Neural-network predictions for possibly hypothetical materials (not calculations):

We ran ML-r2SCAN meta-GGA on Sc$_2$N (space group P-3m1) and found that its formation energy is -1.4 eV/atom.
We ran ML-r2SCAN meta-GGA on KLaSn$_3$Ge$_2$Se$_7$ (space group R-3m) and found that its formation energy is -0.8 eV/atom.